Estimates for ideal, clean interfaces

| compound | theory | remark | result |
|---|---|---|---|
| Pb(001) on LaPO4(010) (monazite structure) | ML-estimated r2SCAN+rVV10 | this method failed a lab check: a work of adhesion's change between two substrates | interface separation energy 0.33 J m⁻² |
| hexagonal La(0001)/Ta2Se3(10-1) junction | ML-estimated r2SCAN+rVV10 | - | work of separation per unit area 1.72 J m⁻² |
| TbTe(100)/InGaN2(110) [wurtzite (10-10)] junction | ML-estimated r2SCAN+rVV10 | this method failed a lab check: work of separation | work of separation per unit area 1.44 J m⁻² |
| Cd(0001) on an O-ended PdCoO2(0001) (delafossite structure) substrate | ML-estimated r2SCAN+rVV10 | this method has passed no lab check, and failed one on pairs that react | interface separation energy 2.5 J m⁻² |
| YPt3(100)/FeSi(110) junction | ML-estimated r2SCAN+rVV10 | this method failed a lab check: work of separation | work of separation per unit area 4.36 J m⁻² |
| V2B3(010)/ZnGeP2(100) junction | ML-estimated r2SCAN+rVV10 | this method failed a lab check: work of separation | work of separation per unit area 2.82 J m⁻² |
| Fe2B(101)/Si(110) junction | ML-estimated r2SCAN+rVV10 | this method failed a lab check: work of separation | work of separation per unit area 3.37 J m⁻² |
| Ni3Sn4(001)/Sr2Nb5O9(001) junction | ML-estimated r2SCAN+rVV10 | - | work of separation per unit area 1.15 J m⁻² |